Output of a DFT surrogate for materials that may not exist.

compound & symmetry & theory & Abbe's number \\
\hline
Li2CaSiO4 & I-42m & ML-r²SCAN shifted to the HSE06 gap & 68 \\
RbSrNbTe4 & P21/m & ML-r²SCAN+rVV10 shifted to the HSE06 gap & 5.28 \\
Tl2Ca2NpO6 & C2/m & ML-r²SCAN shifted to the HSE06 gap & 21.5 \\
Ac2S2(S2) & C2/m & ML-r²SCAN shifted to the HSE06 gap & 16.9 \\
Cs₃Mg₃Al₂F₁₅ & #137 & ML-r²SCAN shifted to the HSE06 gap & 112 \\
BaNa₂TiCO₆ & #2 & ML-r²SCAN shifted to the HSE06 gap + SOC & 37.0 \\
C₃₅H₂₇Sb₃O₂ & #5 & ML-r²SCAN+rVV10 shifted to the HSE06 gap & 16.7 \\
H₆C₃N₃Cl₄O₂ & #2 & ML-r²SCAN+rVV10 shifted to the HSE06 gap & 27.4 \\
YbHfCo₂Cu₂SbO₁₁ & #10 & ML-r²SCAN shifted to the HSE06 gap & 12.4 \\
BiDyCr₂O₆ & #146 & ML-r²SCAN+U shifted to the HSE06 gap & 21.1 \\
C10H20Cl6NiO8S2 & P-1 & ML-r²SCAN+rVV10 shifted to the HSE06 gap & 55.2 \\
K(NH₃)₂I & #15 & ML-r²SCAN+rVV10 shifted to the HSE06 gap & 33.4 \\
K₂PrZr(PO₄)₃ & #198 & ML-r²SCAN shifted to the HSE06 gap & 54.9 \\
SrFe₂O(BO₃)₂ & #155 & ML-r²SCAN+U shifted to the HSE06 gap & 26.8 \\
Na₃AlSe₃ & #14 & ML-r²SCAN+rVV10 shifted to the HSE06 gap & 16.8 \\
KTlUF₈ & #82 & ML-r²SCAN shifted to the HSE06 gap + SOC & 22.9 \\
Na₂ScNpSe₆ & #146 & ML-r²SCAN shifted to the HSE06 gap & 6.6 \\
Rb₂KScBr₆ & #225 & ML-r²SCAN+rVV10 shifted to the HSE06 gap & 26.8 \\
LiBa₂B₅O₁₀ & #39 & ML-r²SCAN shifted to the HSE06 gap & 71 \\
Hg₃(WO₄)(TeO₃)₂ & #4 & ML-r²SCAN+rVV10 shifted to the HSE06 gap & 20.9 \\
Tl2MoO3(TeO3) & P-6 & ML-r²SCAN shifted to the HSE06 gap & 18.1 \\
CNSOF₅ & #2 & ML-r²SCAN shifted to the HSE06 gap & 59.1 \\
Tl₂TiMo₃O₁₂ & #5 & ML-r²SCAN shifted to the HSE06 gap & 19.2 \\
Sr₂LaBO₅ & #2 & ML-r²SCAN+U shifted to the HSE06 gap & 47.5 \\
Pr(HF)(BF₄)₂F & #11 & ML-r²SCAN shifted to the HSE06 gap & 120 \\
Péligot's salt (KCrO₃Cl) & - & ML-r²SCAN shifted to the HSE06 gap & 19.1 \\
RuCN₂ & #166 & ML-r²SCAN shifted to the HSE06 gap & 9.0 \\
CsTlRuF₅ & #63 & ML-r²SCAN shifted to the HSE06 gap & 31.0 \\
Zn₃Ga₂Sn₂SiN₈ & #7 & ML-r²SCAN shifted to the HSE06 gap & 15.8 \\
Cs₄SiSe₄ & #14 & ML-r²SCAN+rVV10 shifted to the HSE06 gap & 16.9 \\
Sr₂AuF₆ & #64 & ML-r²SCAN shifted to the HSE06 gap & 58.2 \\
Rb₂NaGdI₆ & #225 & ML-r²SCAN+rVV10 shifted to the HSE06 gap & 24.6 \\